KMg2Cl5 (space group P21/m, No. 11) / ML-r2SCAN / clamped-ion permittivity ε_∞ computed with the r2SCAN functional: 2.61
Fe2AlVO6 (space group C2) / ML-r²SCAN+U and HSE06 / electronic contribution to the dielectric constant: 5.08